crystal & space group & theory & result \\
\hline
La$_{3}$AlO$_{5}$ & P4/mmm, tetragonal & ML-hybrid DFT (HSE06) & estimated energy gap 0.00 eV \\
SiMgAl$_{2}$ & P$\bar{6}$m2, hexagonal & ML-DFT (r2SCAN) & formation energy 0.09 eV/atom \\